Machine-learning estimates for known or invented materials (not first-principles results):

With ML-r²SCAN with hybrid band edges, we obtain for the a-Mg2Ta2O7/Si interface (remark: a learned potential made the glass; this method failed a lab check) a conduction band offset (Mg2Ta2O7 relative to Si) of 1.18 eV.

Calculations on Ba6ZnRu2O12 [C2/m] with ML-r²SCAN yield an effective mass of holes of 7.4 mₑ.

With ML-r²SCAN+rVV10, we obtain for Y9GeSbTe8 [P2/m] a shear modulus μ of 35.7 GPa.

Calculations on P21/m PbTi3O7(100) on Fm-3m SrO(100) with ML-r²SCAN+rVV10 with HSE06 band edges yield a hole barrier from PbTi3O7 into SrO of -0.06 eV.

With ML-r²SCAN+rVV10, we obtain for P42/mnm TaO2(100) on Fm-3m BaO(100) (remark: this method failed a lab check) an ideal work of separation (W_sep) of 0.45 J/m².

Calculations on the (100) surface of Mn2FeGa [Fm-3m] with ML-RPBE yield a DFT-RPBE adsorption energy E_ads of S of -2.38 eV.

Calculations on ordered CaTe0.25S0.75 [R3m] (temperature: 300) with ML-r²SCAN yield an average lattice thermal conductivity κL at 300 K without isotope scattering (Boltzmann transport equation, r2SCAN) of 3.3 W/m·K.

Calculations on 1L BiOCl/Nb (110) with ML-r²SCAN+rVV10 yield an unrelaxed work of separation W_sep of 1.04 J/m².

With ML-HSE, we obtain for the point defect Si_{V} in AlVO4 (aluminium orthovanadate) [P-1] (remark: further charges may be stable) an acceptor level (−1/0) above Ev of 1.24 eV.

With ML-r²SCAN, we obtain for RaBe2H6 [C2/c] an average electron effective mass of 0.67 mₑ.

With an ML model of the study of a defect (r²SCAN+rVV10, against HSE06's band edges), we obtain for the point defect Te_{I} in AcH2I [P-3m1] (remark: further charges may be stable) a defect formation enthalpy at mid-gap EF under the growth conditions most favourable to the defect of 2.46 eV.

With ML-r²SCAN+rVV10, we obtain for trigonal GaPO4 (10-10) with a tetragonal Ti5Te4 (110) overlayer, lattice match 3 (remark: this method failed a lab check) an ideal work of separation (W_sep) of 0.69 J/m².